Machine-learning estimates, not calculations

O on the As site beside a Ba_Ga substitution in zinc-blende GaAs (F-43m) was studied in estimated HSE06 (remark: shallow levels aren't counted), where its +1/0 level, VBM-referenced equals 0.03 eV.

Within ML-HSE06, F on O's site next to P on Hf's site in monoclinic HfO2 is found to have a binding energy (positive if they attract) (F_O(-1) + P_Hf(-3) → F_O–P_Hf(-4)) of 1.66 eV.

Within estimated HSE06, interstitial Cl and S occupying one P site on neighbouring sites in cubic InP (F-43m) is found to have a charge-conserving binding energy for S_P(+1) + Cl_i(-1) → S_P–Cl_i(0) of 0.53 eV.

Ga(i) carrying total charge +3 in ZnTe (zinc-blende) was studied in ML-predicted r2SCAN, where its energy barrier for diffusion (excluding formation) equals 1 eV.

A complex of C on the O site and In substituting for Hf in Hf0.5Zr0.5O2 in hafnia's polar orthorhombic form, with Hf and Zr in alternate (001) planes was studied in ML-HSE06 (remark: shallow levels aren't counted), where its ε(-1/-3) referenced to the valence band edge equals 3.32 eV.

Within ML-predicted HSE06, Zr on Al's site next to interstitial Mn in wurtzite AlN is found to have a complex binding energy, Zr_Al(+1) + Mn_i(+2) → Zr_Al–Mn_i(+3) of -0.87 eV.

The nearest-neighbour pair of a single C interstitial and P at a site normally held by Ge in germanium was studied in estimated HSE06 (remark: shallow levels aren't counted), where its energy of the 0/-1 transition above the valence band top equals 0.63 eV.

An extra H atom between lattice sites with the Ni_Si substitutional defect as its nearest neighbour in zinc-blende SiGe (F-43m) (an ordered alloy) was studied in estimated HSE06 (remark: shallow levels aren't counted), where its (0/-1) level measured from the valence band maximum equals 0.56 eV.

Within ML-predicted HSE06, the Al_Si substitutional defect as a nearest neighbour of the Ga_Zr substitutional defect in zircon, ZrSiO4 is found to have a binding energy (positive if they attract) (Fermi level at mid-gap) of -0.14 eV.

Migration of interstitial Sb in BeO (P63mc) (wurtzite, charge +5) was studied in estimated r2SCAN, where its kinetic barrier to long-range diffusion equals 4.11 eV.

Zr on the Zn site paired with a vanadium interstitial in wurtzite zinc(II) oxide (P6_3mc, hexagonal) was studied in ML-HSE06, where its binding energy (positive if they attract) (between neutral defects) equals -0.33 eV.

Within estimated HSE06, Na substituting for Ga adjacent to Si on the In sublattice in In0.5Ga0.5As, with In and Ga in alternate (001) planes (the real alloy is mostly random) is found to have an energy released by the reaction Na_Ga(-2) + Si_In(+1) → Na_Ga–Si_In(-1) of 0.76 eV.